Machine-learning estimates, not calculations

* rutile TiO2 (P42/mnm, tetragonal), interstitial tungsten diffusion, +3 charge state: surrogate r²SCAN migration barrier 1.82 eV
* InP, Re_In–As_In: ML-HSE06 (remark: shallow levels aren't counted) transition level below conduction band (+1/0) 0.3 eV
* monoclinic HfO2, Ta_Hf–Na_Hf: ML-predicted HSE06 (remark: shallow levels aren't counted) transition level above valence band (-2/-3) 5.26 eV
* GaN, Te_N–Si_Ga: estimated HSE06 binding energy (positive if they attract) (Fermi level at mid-gap) -0.61 eV
* diamond cubic Si (Fd-3m), interstitial Fe next to interstitial Mn: ML-estimated HSE06 (remark: shallow levels aren't counted) transition level below conduction band (+2/+1) 0.8 eV
* zinc-blende BAs (F-43m, cubic), diffusion of boron-site zirconium via boron vacancies, +1 charge state: estimated r²SCAN migration barrier 4.15 eV
* monoclinic ZrO2 (P21/c), La on Zr's site next to interstitial O: ML-predicted HSE06 binding energy (positive if they attract) (La_Zr(-1) + O_i(0) → La_Zr–O_i(-1)) 0.49 eV
* alpha-quartz SiO2 (P3221, trigonal), Cu_i–As_Si: ML-predicted HSE06 (remark: shallow levels aren't counted) transition level below conduction band (0/-2) 0.96 eV
* CaF2 (Fm-3m, cubic), N_i–Al_Ca: ML-predicted HSE06 binding energy (positive if they attract) (Al_Ca(+1) + N_i(0) → Al_Ca–N_i(+1)) 0.7 eV
* AlAs, Ni_i–Si_Al: ML-predicted HSE06 (remark: shallow levels aren't counted) transition level above valence band (+1/-1) 2.07 eV
* C (Fd-3m), Bi on C's site next to Mg on C's site: estimated HSE06 (remark: shallow levels aren't counted) transition level above valence band (+1/0) 2.99 eV
* 4H-SiC (P63mc, hexagonal), N_i–Co_C: ML-estimated HSE06 (remark: shallow levels aren't counted) transition level above valence band (0/-1) 2.42 eV